# Predictions of a model fitted to DFT for real and hypothetical materials (not first-principles results)

formula, space group, case, method, remark, result
Zr26.2Ti7.1Sc2.1O54.3N10.3 glass, -, -, ML-r2SCAN+rVV10, a learned potential made the glass, formation energy -3.28 eV per atom
amorphous B42Si41Fe17 oxide, -, -, ML-r2SCAN with HSE06's shift, a learned potential made the glass; this method failed a lab check, predicted Eg (Tauc) 5.23 eV
ScGa2 on AlP(001), -, -, ML-r2SCAN with HSE06 band edges, this method failed a lab check, barrier height ΦBn 0.36 eV
Zr5Cu3, #123, (103) facet, ML-DFT-r2SCAN, -, vacuum work function 3.84 eV
KRh2O4, R-3m, -, ML-DFT-r2SCAN, -, shear elastic modulus 34.2 GPa
CuMgSi2O6, #15, -, ML-DFT-r2SCAN, -, me* 19.9 m₀
trigonal Er2O2Se(01-11) on face-centered cubic Au(111), -, -, ML-r2SCAN+rVV10, this method failed a lab check, interfacial work of separation 1.00 J m⁻²
Y3Co3Ni7Ge6, #139, (100) facet, ML-DFT-r2SCAN, -, surface energy per unit area 1.61 J m⁻²